Machine-learning estimates, not calculations

surrogate HSE06 predicts that the niobium–vacancy pair moving on the carbon sublattice in diamond-cubic C (q=-1) has a migration barrier of 9.45 eV.
ML-predicted HSE06 predicts that In on Ge's site next to Mg on Ge's site in diamond-cubic Ge (Fd-3m) has an association energy (Fermi energy at mid-gap, energy cost of separating the pair) of -0.62 eV.
ML-estimated HSE06 gives a Hf_Ga-Cd_Ga pair in GaN an association energy (Cd_Ga⁰ + Hf_Ga⁺¹ → (Cd_Ga–Hf_Ga)⁺¹, energy cost of separating the pair) of 0.17 eV.
ML-estimated HSE06 gives a Cᵢ-Ge_In pair in c-In₂O₃ an association energy (Ge_In⁺¹ + Cᵢ⁺² → (Ge_In–Cᵢ)⁺³, energy cost of separating the pair) of 0.24 eV.
estimated HSE06 predicts that Be on Al's site next to P on O's site in α-Al2O3 (R-3c) has an association energy (Be_Al⁺¹ + P_O⁺⁵ → (Be_Al–P_O)⁺⁶, energy cost of separating the pair) of 3.39 eV.
estimated HSE06 predicts that a V_O-C_O pair in hafnon (HfSiO₄) (remark: shallow levels aren't counted) has a charge-state transition level (0/-2) under the CBM of 2.75 eV.
estimated HSE06 predicts that a Kᵢ-Feᵢ pair in AlN has an association energy (Feᵢ⁰ + Kᵢ⁻¹ → (Feᵢ–Kᵢ)⁻¹, energy cost of separating the pair) of 0.79 eV.
estimated HSE06 predicts that a Ti_Ge-Mn_Ge pair in argutite (GeO₂) has an association energy (Mn_Ge⁰ + Ti_Ge⁰ → (Mn_Ge–Ti_Ge)⁰, energy cost of separating the pair) of 0.14 eV.
ML-HSE06 predicts that Mg on Hf's site next to interstitial Ni in monoclinic HfO2 (P21/c) has an association energy (Mg_Hf⁰ + Niᵢ⁺² → (Mg_Hf–Niᵢ)⁺², energy cost of separating the pair) of 1.3 eV.
ML-estimated HSE06 gives Cd on Ga's site next to Zn on Ga's site in zinc-blende GaAs (F-43m) an association energy (neutral pair from neutral constituents, energy cost of separating the pair) of -0.02 eV.
surrogate r2SCAN gives Hf migration by the vacancy mechanism in SiC (P63mc) (4H, on C's site, paired with a vacancy of C, charge -2) a migration barrier of 4.2 eV.
ML-HSE06 predicts that a Ti_Zr-C_O pair in ordered Hf₀.₅Zr₀.₅O₂ (Pc, monoclinic) (atomically ordered alloy) (remark: shallow levels aren't counted) has a charge-state transition level (+6/+4) referenced to the VBM of 2.33 eV.